Approximate values: calculated results with some random noise added.

In approximate hybrid DFT (HSE06), the Eb (neutral pair from neutral constituents, > 0 is attractive) associated with P on S's site next to Ti on Mo's site in 2H-MoS2 (P63/mmc) is about -0.06 eV.
We consider the complex formed by a Mg dopant on a Si site and a Mg dopant on a Si site (MgSi–MgSi) in 4H-SiC (remark: Mg_Si–Mg_Si can rearrange into a lower defect), for which the approximate hybrid DFT (HSE06) Eb (neutral pair from neutral constituents, > 0 is attractive) is -0.55 eV.
Applied to the complex formed by the O self-interstitial and a Ta dopant on a Zr site (O_i–Ta_Zr) in monoclinic ZrO2, approximate hybrid DFT (HSE06) gives the Eb (neutral pair from neutral constituents, > 0 is attractive) as 2.2 eV.
Density functional theory with approximate hybrid DFT (HSE06) puts the Eb (neutral pair from neutral constituents, > 0 is attractive) for the complex formed by an interstitial O atom and a Ga dopant on a Si site (O_i–Ga_Si) in zinc-blende Si0.5Ge0.5 (F-43m, no. 216, alloy with ordered site occupancy) at about 0.62 eV.
When the complex formed by a Zn dopant on an In site and a Se dopant on a P site (ZnIn–SeP) in zinc-blende InP (F-43m, no. 216) is treated with approximate hybrid DFT (HSE06), the Eb (neutral pair from neutral constituents, > 0 is attractive) is 2.30 eV.
Estimated Eb (neutral pair from neutral constituents, > 0 is attractive) for the complex formed by an interstitial O atom and a substitutional Te atom (O_i–Te_Si) in Si-I (approximate hybrid DFT (HSE06)): about 0.62 eV.
Result for the complex formed by a Hf-site vacancy and a Ti dopant on a Hf site (VHf–TiHf) in HfSiO4 (I4_1/amd, no. 141), approximate hybrid DFT (HSE06) level, Eb (neutral pair from neutral constituents, > 0 is attractive): about 0.59 eV.
Using approximate hybrid DFT (HSE06), we find that the Eb (neutral pair from neutral constituents, > 0 is attractive) for the complex formed by an interstitial Li atom and a Be dopant on a Ga site (Li_i–Be_Ga) in beta-Ga2O3 is 4.04 eV.
Note on the complex formed by a P dopant on a N site and a Mg dopant on a Ga site (PN–MgGa) in wurtzite GaN (P6_3mc, no. 186) (remark: Mg_Ga–P_N can rearrange into a lower defect): Eb (neutral pair from neutral constituents, > 0 is attractive) with approximate hybrid DFT (HSE06) is about 0.6 eV.
Evaluating the Eb (neutral pair from neutral constituents, > 0 is attractive) for the complex formed by a substitutional Si atom and a substitutional C atom (SiGe–CGe) in diamond-cubic Ge with approximate hybrid DFT (HSE06) gives about -0.28 eV.
For the complex formed by a Sn dopant on a Ga site and a N dopant on an O site (SnGa–NO) in ZnGaInO4 (P2/m, no. 10, alloy with ordered site occupancy), approximate hybrid DFT (HSE06) gives the Eb (neutral pair from neutral constituents, > 0 is attractive) as about 1.4 eV.
